Neural-network predictions for materials that may not exist (not first-principles results):

Task: estimate the ML-r2SCAN with HSE06's shift result for melt-quenched amorphous Si0.5Te0.04Se0.46 (remark: a learned potential made the glass; this method failed a lab check).
Answer: predicted optical band gap (Tauc) 1.92 eV

Q: What does ML-r2SCAN with HSE06's shift give for melt-quenched amorphous Ti0.78B0.13Y0.09O1.89 (remark: a learned potential made the glass; this method failed a lab check)?
A: The predicted optical band gap (Tauc) is 4.08 eV.

Task: estimate the ML-r2SCAN with HSE06's shift result for amorphous Hf89Zr11 oxynitride with 48% N (remark: a learned potential made the glass; this method failed a lab check).
Answer: predicted optical band gap (Tauc) 3.19 eV

Task: estimate the ML-r2SCAN with HSE06's shift result for amorphous Si51Sr34B15 oxynitride with 20% N (remark: a learned potential made the glass; this method failed a lab check).
Answer: predicted optical band gap (Tauc) 5.35 eV

Q: What does ML-r2SCAN with HSE06's shift give for melt-quenched amorphous As0.28Te0.33S0.39 (remark: a learned potential made the glass; this method failed a lab check)?
A: The predicted optical band gap (Tauc) is 1.00 eV.

Q: What does ML-r2SCAN with HSE06's shift give for melt-quenched amorphous Hf0.44Te0.42Nb0.14O2.07 (remark: a learned potential made the glass; this method failed a lab check)?
A: The predicted optical band gap (Tauc) is 3.90 eV.

Q: What does ML-r2SCAN with HSE06's shift give for amorphous Hf75Ti16La9 oxide (remark: a learned potential made the glass; this method failed a lab check)?
A: The predicted optical band gap (Tauc) is 4.40 eV.

Task: estimate the ML-r2SCAN with HSE06's shift result for amorphous Te69Mo17Al14 oxide (remark: a learned potential made the glass; this method failed a lab check).
Answer: predicted optical band gap (Tauc) 3.56 eV

Task: estimate the ML-r2SCAN with HSE06's shift result for melt-quenched amorphous PSiBaOxNy (P:Si:Ba = 61:34:5, O:N = 30:70) (remark: a learned potential made the glass; this method failed a lab check).
Answer: predicted optical band gap (Tauc) 4.82 eV

Task: estimate the ML-r2SCAN with HSE06's shift result for melt-quenched amorphous Ga0.5W0.15Se0.28S0.07 (remark: a learned potential made the glass; this method failed a lab check).
Answer: predicted optical band gap (Tauc) 1.50 eV

Q: What does ML-r2SCAN with HSE06's shift give for amorphous Nb58Ta42 oxide (remark: a learned potential made the glass; this method failed a lab check)?
A: The predicted optical band gap (Tauc) is 4.25 eV.

Task: estimate the ML-r2SCAN with HSE06's shift result for amorphous Ge63Ca37 oxynitride with 50% N (remark: a learned potential made the glass; this method failed a lab check).
Answer: predicted optical band gap (Tauc) 3.58 eV

Task: estimate the ML-r2SCAN with HSE06's shift result for melt-quenched amorphous ZrHfOxNy (Zr:Hf = 61:39, O:N = 51:49) (remark: a learned potential made the glass; this method failed a lab check).
Answer: predicted optical band gap (Tauc) 3.05 eV

Task: estimate the ML-r2SCAN with HSE06's shift result for melt-quenched amorphous Y0.85Ge0.1Si0.05O1.575 (remark: a learned potential made the glass; this method failed a lab check).
Answer: predicted optical band gap (Tauc) 5.19 eV

Task: estimate the ML-r2SCAN with HSE06's shift result for melt-quenched amorphous La0.61B0.39O1.5 (remark: a learned potential made the glass; this method failed a lab check).
Answer: predicted optical band gap (Tauc) 5.73 eV

Task: estimate the ML-r2SCAN with HSE06's shift result for amorphous Ge8In4Te82S6 (remark: a learned potential made the glass; this method failed a lab check).
Answer: predicted optical band gap (Tauc) 0.57 eV